single-layer α-In$_2$Se$_3$ (tetrahedral In down) in contact with PtTe$_2$ / ML-r²SCAN+rVV10 / unrelaxed work of separation: 0.29 J/m²
single-layer arsenene in contact with NiSi$_2$ (110) / ML-r²SCAN+rVV10 / unrelaxed work of separation: 0.63 J/m²
single-layer WSSe (Se side down) in contact with CoSi$_2$ (110) / ML-r²SCAN+rVV10 / unrelaxed work of separation: 0.45 J/m²
monolayer α-In2Se3 (tetrahedral In down) on Cu(111) / ML-r²SCAN+rVV10 / unrelaxed work of separation: 0.70 J/m²